Property summary for Cu3BaTe4: ML-estimated total thermal conductivity, 9.0 W/(m K).
Property summary for TlHSe₂: ML-estimated band gap, 2.30 eV.
Property summary for Ga12LaRu4: ML-estimated Debye temperature, 360 kelvins.
Property summary for RbZn(BS2)3: ML-estimated band gap, 4.67 eV.
Property summary for Ag6.8Cu1.2SiS6: ML-estimated total thermal conductivity, 0.245 W/(m K).
Property summary for Ti₀.₇W₀.₃C: ML-estimated Young's modulus, 523 GPa.
Property summary for NaFe₀.₉₇Sn₀.₀₃O₂: ML-estimated elastic constant C11, 150 GPa.
Property summary for K2Mg(NH2)4: ML-estimated bulk modulus B, 36.3 GPa.
Property summary for AlH2AgCO5: ML-estimated refractive index, 1.67.
Property summary for MnSnTeO4.5S1.5: ML-estimated band gap, 3.04 eV.
Property summary for EuAl₁₂Fe₄: ML-estimated bulk modulus B, 116 GPa.
Property summary for Sm₆NbBiS₃O₁₀: ML-estimated formation enthalpy, -3.15 eV/at..
Property summary for K₂Ca(CS₃)₂: ML-estimated bulk modulus B, 19.7 GPa.
Property summary for BiLuO₄Pb: ML-estimated ε_∞, 5.2.
Property summary for Ni₄Ag (No. 139): ML-estimated formation enthalpy, 0.10 eV/at..
Property summary for Er₂Ti₃Ag₆I₂₄: ML-estimated formation enthalpy, -0.84 eV/at..